Neural-network predictions for real and hypothetical materials (not simulated directly)

Ba8AgBi5 (I-4), Ba vacancy, in the growth that favours it most | ML-r²SCAN+rVV10 with HSE06 band edges (remark: further charges may be stable) | ΔH_f (E_F = E_VBM + E_g/2): 1.33 eV